Surrogate-model predictions

formula & functional & remark & ideal work of separation [J m-2] \\
\hline
Fm$\bar{3}$m Ni(100)/Fddd TiSi$_{2}$(010) & estimated r2SCAN+rVV10 & - & 4.6 \\
P4/mmm Sr2Nb5O9(001) on F-43m CuI(100) & estimated r2SCAN+rVV10 & this method failed a lab check: work of separation & 1 \\
P63/mmc Lu(0001) on Cmcm VB(010) & estimated r2SCAN+rVV10 & - & 3.9 \\
Fd$\bar{3}$m HfMo$_{2}$(110)/R$\bar{3}$m SrCN$_{2}$(01$\bar{1}$2) & estimated r2SCAN+rVV10 & this method failed a lab check: work of separation & 1.4 \\
Pca2$_{1}$ PtGeSe(010)/P4/nmm PrOBr(001) & estimated r2SCAN+rVV10 & - & 0.5 \\
P6$_{3}$/mmc Ti$_{2}$GaC(0001)/Fm$\bar{3}$m Mg$_{2}$Sn(111) & estimated r2SCAN+rVV10 & this method failed a lab check: work of separation & 2.3 \\
Fm$\bar{3}$m KF(100)/C2/c BiVO$_{4}$(010) & estimated r2SCAN+rVV10 & - & 0.6 \\
Pnnm Pd$_{2}$B(010)/P6$_{3}$mc Ru$_{7}$B$_{3}$(11$\bar{2}$0) & estimated r2SCAN+rVV10 & - & 3.9 \\
I$\bar{4}$2d SiO$_{2}$(100)/Fm$\bar{3}$m SrTe(100) & estimated r2SCAN+rVV10 & - & 1.3 \\
I4/mmm Ca$_{4}$Sb$_{2}$O(001)/P4$_{2}$/ncm AuBr(001) & estimated r2SCAN+rVV10 & - & 0.3 \\
RbLaS2(0001) (R-3m) on top of SrGeTeO6(11-22) (P312) & estimated r2SCAN+rVV10 & - & 0.3 \\
BaWO$_{4}$(001) covered by Ba(110) & estimated r2SCAN+rVV10 & this method failed a lab check: a work of adhesion's change between two substrates & 0.6 \\